Predictions of a model fitted to DFT (not first-principles results):

K(110) on ZrO2(001) (baddeleyite structure) by ML-r2SCAN+rVV10 with HSE06 band edges -> electron barrier 0.45 eV
C0.38Si0.36H0.18Zr0.08 glass (2.075 g/cc) by ML-r2SCAN (remark: a learned potential made the glass) -> static dielectric constant 10.2